Machine-learning estimates for materials that may not exist:

When Al2 Ca1 Sb2 [P6$_3$/mmc, hexagonal] is calculated with ML-r2SCAN+rVV10, the ρλ product along the best axis is 259 ×10⁻¹⁶ Ω m².